Machine-learning estimates, not calculations

{"formula": "Pb2ZrTiO6(100) [perovskite (110)] with a Pa(110) overlayer", "xc": "surrogate r2SCAN+rVV10", "remark": "this method failed a lab check: work of separation", "work of separation (WoS) [J/m^2]": 3.73}
{"formula": "Ba2ZnSb2(010) with a Ca3BiN(100) overlayer", "xc": "surrogate r2SCAN+rVV10", "work of separation (WoS) [J/m^2]": 0.75}
{"formula": "PtS(110) with a hexagonal NbN(10-10) overlayer", "xc": "surrogate r2SCAN+rVV10", "remark": "this method failed a lab check: work of separation", "work of separation (WoS) [J/m^2]": 1.34}
{"formula": "Bi2Te2Se(0001) with an In(101) overlayer", "xc": "surrogate r2SCAN+rVV10", "remark": "this method failed a lab check: work of separation", "work of separation (WoS) [J/m^2]": 0.42}